Estimates for ideal, clean interfaces

ML-r²SCAN+rVV10 run on Fd-3m Si(111) deposited on R-3m Bi2Te2S(0001) finished: work of separation = 0.8 J/m²
ML-r²SCAN+rVV10 run on I23 Bi12SiO20(100) on Pnma BaBr2(100) finished: work of separation = 0.61 J/m²
ML-r²SCAN+rVV10 run on Pm-3m LuPd(110) deposited on P-31m Li2ZrF6(10-10) (remark: this method failed a lab check: work of separation) finished: work of separation = 0.84 J/m²
ML-r²SCAN+rVV10 run on C2/m CuAl(10-1) deposited on Pnma Sr2Ge(001) (remark: this method failed a lab check: work of separation) finished: work of separation = 1.68 J/m²